Approximate values from a learned model for real and hypothetical materials (not calculations):

Compound & Functional & Remark & Formation energy per atom (ΔE$_f$) [eV/atom] \\
\hline
a-Se-Ge-As (34 at.% Ge and 8 at.% As, balance Se) & ML-r²SCAN+D3 & a learned potential made the glass & -0.14 \\